Predictions of a model fitted to DFT for real and hypothetical materials

crystal; method; remark; result
In₀.₁₂₅Al₀.₃₁₂₅Ga₀.₅₆₂₅As/SiGe (Ge fraction 0.53125) heterostructure, pseudomorphic on InP(001); ML-HSE06 with spin–orbit coupling; this method failed a lab check; band offset CBM(Si₀.₄₆₈₇₅Ge₀.₅₃₁₂₅) − CBM(In₀.₁₂₅Al₀.₃₁₂₅Ga₀.₅₆₂₅As) -0.34 eV
GaAs/ZnTe heterostructure, pseudomorphic on GaP(001); ML-HSE06 with spin–orbit coupling; this method failed a lab check; band offset CBM(ZnTe) − CBM(GaAs) 0.15 eV
AlAsP (P fraction 0.9375)/AlGaP (Al fraction 0.25) heterostructure, pseudomorphic on In₀.₁₂₅Ga₀.₈₇₅P(001); ML-HSE06 with spin–orbit coupling; this method failed a lab check; band offset CBM(Al₀.₂₅Ga₀.₇₅P) − CBM(AlAs₀.₀₆₂₅P₀.₉₃₇₅) 0.41 eV
GaAs/Zn₀.₃₇₅Cd₀.₂₅Mg₀.₃₇₅S heterostructure, pseudomorphic on AlP(001); ML-HSE06 with spin–orbit coupling; this method failed a lab check; band offset CBM(Zn₀.₃₇₅Cd₀.₂₅Mg₀.₃₇₅S) − CBM(GaAs) -0.15 eV
AlGaP (Al fraction 0.8125)/Al₀.₆₈₇₅Ga₀.₃₁₂₅As₀.₄₃₇₅P₀.₅₆₂₅ heterostructure, pseudomorphic on GaAs(001); ML-HSE06 with spin–orbit coupling; this method failed a lab check; band offset CBM(Al₀.₆₈₇₅Ga₀.₃₁₂₅As₀.₄₃₇₅P₀.₅₆₂₅) − CBM(Al₀.₈₁₂₅Ga₀.₁₈₇₅P) 0.24 eV
Ge/InAlP (In fraction 0.625) heterostructure, pseudomorphic on CdS₀.₆₈₇₅Se₀.₃₁₂₅(110); ML-HSE06 with spin–orbit coupling; this method failed a lab check; band offset CBM(In₀.₆₂₅Al₀.₃₇₅P) − CBM(Ge) 0.66 eV
MgSeTe (Te fraction 0.125)/CdMgSe (Cd fraction 0.8125) heterostructure, pseudomorphic on InP(001); ML-HSE06 with spin–orbit coupling; this method failed a lab check; band offset CBM(Cd₀.₈₁₂₅Mg₀.₁₈₇₅Se) − CBM(MgSe₀.₈₇₅Te₀.₁₂₅) -1.07 eV
In₀.₆₈₇₅Al₀.₁₂₅Ga₀.₁₈₇₅P/In₀.₅Ga₀.₅As₀.₈₁₂₅P₀.₁₈₇₅ heterostructure, pseudomorphic on AlAs₀.₇₅Sb₀.₂₅(001); ML-HSE06 with spin–orbit coupling; this method failed a lab check; band offset CBM(In₀.₅Ga₀.₅As₀.₈₁₂₅P₀.₁₈₇₅) − CBM(In₀.₆₈₇₅Al₀.₁₂₅Ga₀.₁₈₇₅P) -0.40 eV
In0.8125Ga0.1875As/In0.5Al0.5As0.75Sb0.25 on InAs(001); ML-HSE06 with spin–orbit coupling; this method failed a lab check; band offset CBM(In₀.₅Al₀.₅As₀.₇₅Sb₀.₂₅) − CBM(In₀.₈₁₂₅Ga₀.₁₈₇₅As) 0.68 eV
InGaAs (In fraction 0.75)/Al₀.₄₃₇₅Ga₀.₅₆₂₅As₀.₂₅Sb₀.₇₅ heterostructure, pseudomorphic on GaAs₀.₃₇₅Sb₀.₆₂₅(001); ML-HSE06 with spin–orbit coupling; this method failed a lab check; band offset CBM(Al₀.₄₃₇₅Ga₀.₅₆₂₅As₀.₂₅Sb₀.₇₅) − CBM(In₀.₇₅Ga₀.₂₅As) 1.14 eV
ZnO/In0.3125Al0.3125Ga0.375N on AlN(0001); ML-HSE06 with spin–orbit coupling; this method failed a lab check; band offset CBM(In₀.₃₁₂₅Al₀.₃₁₂₅Ga₀.₃₇₅N) − CBM(ZnO) -0.14 eV
In₀.₁₂₅Al₀.₂₅Ga₀.₆₂₅Sb/Al₀.₉₃₇₅Ga₀.₀₆₂₅As₀.₂₅Sb₀.₇₅ heterostructure, pseudomorphic on GaSb(110); ML-HSE06 with spin–orbit coupling; this method failed a lab check; band offset CBM(Al₀.₉₃₇₅Ga₀.₀₆₂₅As₀.₂₅Sb₀.₇₅) − CBM(In₀.₁₂₅Al₀.₂₅Ga₀.₆₂₅Sb) 0.17 eV
In0.125Al0.875As/In0.375Ga0.625P on AlP0.875Sb0.125(001); ML-HSE06 with spin–orbit coupling; this method failed a lab check; band offset CBM(In₀.₃₇₅Ga₀.₆₂₅P) − CBM(In₀.₁₂₅Al₀.₈₇₅As) 0.28 eV
In₀.₇₅Ga₀.₂₅As₀.₅P₀.₅/AlGaSb (Al fraction 0.9375) heterostructure, pseudomorphic on InP(001); ML-HSE06 with spin–orbit coupling; this method failed a lab check; band offset CBM(Al₀.₉₃₇₅Ga₀.₀₆₂₅Sb) − CBM(In₀.₇₅Ga₀.₂₅As₀.₅P₀.₅) 0.74 eV
In₀.₈₁₂₅Al₀.₁₈₇₅As₀.₅P₀.₅/In₀.₁₂₅Al₀.₅₆₂₅Ga₀.₃₁₂₅As₀.₃₁₂₅Sb₀.₆₈₇₅ heterostructure, pseudomorphic on GaSb(001); ML-HSE06 with spin–orbit coupling; this method failed a lab check; band offset CBM(In₀.₁₂₅Al₀.₅₆₂₅Ga₀.₃₁₂₅As₀.₃₁₂₅Sb₀.₆₈₇₅) − CBM(In₀.₈₁₂₅Al₀.₁₈₇₅As₀.₅P₀.₅) 0.67 eV
SiGe (Ge fraction 0.375)/GaAs heterostructure, pseudomorphic on Si₀.₆₂₅Ge₀.₃₇₅(001); ML-HSE06 with spin–orbit coupling; this method failed a lab check; band offset CBM(GaAs) − CBM(Si₀.₆₂₅Ge₀.₃₇₅) 0.26 eV
InAlP (In fraction 0.0625)/ZnSe heterostructure, pseudomorphic on GaAs(001); ML-HSE06 with spin–orbit coupling; this method failed a lab check; band offset CBM(ZnSe) − CBM(In₀.₀₆₂₅Al₀.₉₃₇₅P) 0.25 eV
InAlP (In fraction 0.0625)/AlAsP (P fraction 0.5) heterostructure, pseudomorphic on InP(001); ML-HSE06 with spin–orbit coupling; this method failed a lab check; band offset CBM(AlAs₀.₅P₀.₅) − CBM(In₀.₀₆₂₅Al₀.₉₃₇₅P) 0.10 eV
InAlAs (In fraction 0.0625)/Al₀.₅₆₂₅Ga₀.₄₃₇₅As₀.₃₁₂₅P₀.₆₈₇₅ heterostructure, pseudomorphic on GaP(001); ML-HSE06 with spin–orbit coupling; this method failed a lab check; band offset CBM(Al₀.₅₆₂₅Ga₀.₄₃₇₅As₀.₃₁₂₅P₀.₆₈₇₅) − CBM(In₀.₀₆₂₅Al₀.₉₃₇₅As) 0.17 eV
In₀.₁₂₅Ga₀.₈₇₅As₀.₆₂₅Sb₀.₃₇₅/InAlAs (In fraction 0.75) heterostructure, pseudomorphic on InP(001); ML-HSE06 with spin–orbit coupling; this method failed a lab check; band offset CBM(In₀.₇₅Al₀.₂₅As) − CBM(In₀.₁₂₅Ga₀.₈₇₅As₀.₆₂₅Sb₀.₃₇₅) -0.13 eV
AlAsP (P fraction 0.625)/Al₀.₄₃₇₅Ga₀.₅₆₂₅As₀.₇₅Sb₀.₂₅ heterostructure, pseudomorphic on AlAs₀.₃₇₅P₀.₆₂₅(001); ML-HSE06 with spin–orbit coupling; this method failed a lab check; band offset CBM(Al₀.₄₃₇₅Ga₀.₅₆₂₅As₀.₇₅Sb₀.₂₅) − CBM(AlAs₀.₃₇₅P₀.₆₂₅) 0.33 eV
In0.875Ga0.125As/CdS0.8125Se0.1875 on Al0.875Ga0.125As0.4375Sb0.5625(001); ML-HSE06 with spin–orbit coupling; this method failed a lab check; band offset CBM(CdS₀.₈₁₂₅Se₀.₁₈₇₅) − CBM(In₀.₈₇₅Ga₀.₁₂₅As) 0.26 eV
GaAsSb (Sb fraction 0.9375)/CdSSe (Se fraction 0.1875) heterostructure, pseudomorphic on GaSb(110); ML-HSE06 with spin–orbit coupling; this method failed a lab check; band offset CBM(CdS₀.₈₁₂₅Se₀.₁₈₇₅) − CBM(GaAs₀.₀₆₂₅Sb₀.₉₃₇₅) -0.61 eV
In0.125Al0.625Ga0.25N/In0.0625Al0.9375N on GaN(0001); ML-HSE06 with spin–orbit coupling; this method failed a lab check; band offset CBM(In₀.₀₆₂₅Al₀.₉₃₇₅N) − CBM(In₀.₁₂₅Al₀.₆₂₅Ga₀.₂₅N) 0.69 eV
Al0.4375Ga0.5625As/In0.5625Al0.1875Ga0.25As on In0.125Al0.875As(001); ML-HSE06 with spin–orbit coupling; this method failed a lab check; band offset CBM(In₀.₅₆₂₅Al₀.₁₈₇₅Ga₀.₂₅As) − CBM(Al₀.₄₃₇₅Ga₀.₅₆₂₅As) -0.60 eV
In0.3125Ga0.6875P/GaAs0.75Sb0.25 on In0.9375Ga0.0625P(001); ML-HSE06 with spin–orbit coupling; this method failed a lab check; band offset CBM(GaAs₀.₇₅Sb₀.₂₅) − CBM(In₀.₃₁₂₅Ga₀.₆₈₇₅P) -0.25 eV
GaAsSb (Sb fraction 0.5)/GaAsSb (Sb fraction 0.125) heterostructure, pseudomorphic on In₀.₃₇₅Al₀.₆₂₅As(001); ML-HSE06 with spin–orbit coupling; this method failed a lab check; band offset CBM(GaAs₀.₈₇₅Sb₀.₁₂₅) − CBM(GaAs₀.₅Sb₀.₅) -0.27 eV
Si₀.₁₈₇₅Ge₀.₇₅Sn₀.₀₆₂₅/Si₀.₅Ge₀.₄₃₇₅Sn₀.₀₆₂₅ heterostructure, pseudomorphic on Si₀.₅Ge₀.₅(110); ML-HSE06 with spin–orbit coupling; this method failed a lab check; band offset CBM(Si₀.₅Ge₀.₄₃₇₅Sn₀.₀₆₂₅) − CBM(Si₀.₁₈₇₅Ge₀.₇₅Sn₀.₀₆₂₅) -0.04 eV
GaPSb (Sb fraction 0.3125)/Al₀.₀₆₂₅Ga₀.₉₃₇₅As₀.₄₃₇₅P₀.₅₆₂₅ heterostructure, pseudomorphic on GaAs(001); ML-HSE06 with spin–orbit coupling; this method failed a lab check; band offset CBM(Al₀.₀₆₂₅Ga₀.₉₃₇₅As₀.₄₃₇₅P₀.₅₆₂₅) − CBM(GaP₀.₆₈₇₅Sb₀.₃₁₂₅) -0.08 eV
Al₀.₃₇₅Ga₀.₆₂₅As₀.₈₇₅P₀.₁₂₅/Al₀.₄₃₇₅Ga₀.₅₆₂₅As₀.₈₁₂₅Sb₀.₁₈₇₅ heterostructure, pseudomorphic on Al₀.₅Ga₀.₅P(001); ML-HSE06 with spin–orbit coupling; this method failed a lab check; band offset CBM(Al₀.₄₃₇₅Ga₀.₅₆₂₅As₀.₈₁₂₅Sb₀.₁₈₇₅) − CBM(Al₀.₃₇₅Ga₀.₆₂₅As₀.₈₇₅P₀.₁₂₅) -0.15 eV
SiGe (Ge fraction 0.03125)/GaAsP (P fraction 0.375) heterostructure, pseudomorphic on Si₀.₇₅Ge₀.₂₅(001); ML-HSE06 with spin–orbit coupling; this method failed a lab check; band offset CBM(GaAs₀.₆₂₅P₀.₃₇₅) − CBM(Si₀.₉₆₈₇₅Ge₀.₀₃₁₂₅) 0.60 eV
InGaP (In fraction 0.5)/In₀.₁₈₇₅Al₀.₂₅Ga₀.₅₆₂₅As₀.₇₅Sb₀.₂₅ heterostructure, pseudomorphic on GaAs(001); ML-HSE06 with spin–orbit coupling; this method failed a lab check; band offset CBM(In₀.₁₈₇₅Al₀.₂₅Ga₀.₅₆₂₅As₀.₇₅Sb₀.₂₅) − CBM(In₀.₅Ga₀.₅P) -0.03 eV